A fitted model's guesses for real and hypothetical materials (not simulated directly).

* HgTeS2 (space group C2/m): ML-r2SCAN+rVV10 heat of formation -0.04 eV atom⁻¹
* ZrLi2BH6O7 (space group P-3): ML-r2SCAN+rVV10 mh* 8.6 m₀